{"formula": "HfSc7Cu3NiRh", "sg": "F-43m, No. 216", "xc": "ML-DFT (r2SCAN)", "shear modulus [GPa]": 39.3}
{"formula": "CaPt5P2", "sg": "Immm", "case": "(015) surface", "xc": "ML-DFT (r2SCAN)", "work function [eV]": 4.62}
{"formula": "(011)-oriented ScNi5P2 surface", "sg": "Immm, No. 71", "xc": "ML-DFT (r2SCAN)", "work function [eV]": 3.75}
{"formula": "glassy Y0.63Si0.37O0.808N0.585", "xc": "ML-r2SCAN+rVV10", "remark": "a learned potential made the glass", "formation energy [eV/atom]": -2.71}
{"formula": "amorphous Ta52Ni48 oxide", "xc": "ML-r2SCAN+rVV10", "remark": "a learned potential made the glass", "density [g/cm³]": 7.30}
{"formula": "InSb/CdS0.1875Se0.0625Te0.75 heterojunction on Cd0.5625Mg0.4375Te(001)", "xc": "ML-HSE06 + SOC", "remark": "this method failed a lab check", "hole barrier from the first layer into the second [eV]": 0.80}
{"formula": "Ba2Mg2Zn3SnIr3", "sg": "Cm, No. 8", "xc": "ML-DFT (r2SCAN)", "plasma frequency [eV]": 3.25}
{"formula": "Fe2Al2As2O9", "sg": "Pbam", "xc": "ML-r2SCAN+U", "shear modulus [GPa]": 58}
{"formula": "solid solution of thallium in gold at a temperature of 850 K", "xc": "ML-DFT (r2SCAN)", "free energy of segregation to grain boundaries [eV]": -0.37}
{"formula": "Ca2ZnF6", "sg": "P-31m, No. 162", "case": "evaluated at temperature T = 300 K", "xc": "ML-DFT (r2SCAN)", "isotopically pure lattice thermal conductivity [W/(m K)]": 3.5}
{"formula": "(0001)-oriented Mg surface", "sg": "P63/mmc, No. 194", "xc": "ML-DFT (r2SCAN)", "work function [eV]": 3.82}
{"formula": "amorphous Sb18Si8Te69Se5", "xc": "ML-r2SCAN+D3", "remark": "a learned potential made the glass", "formation energy [eV/atom]": 0.02}